Properties predicted by machine learning for real and hypothetical materials (not simulated directly).

With ML-r2SCAN+rVV10, we obtain for amorphous SiO2-SnO2-P2O5 (31.7 mol% SnO2 and 5.8 mol% P2O5, balance SiO2) (remark: a learned potential made the glass) a density of 3.4 g/cm³.
Calculations on orthorhombic BaRuIrGe2 [Pbcm] with ML-r2SCAN yield a shear modulus of 45 GPa.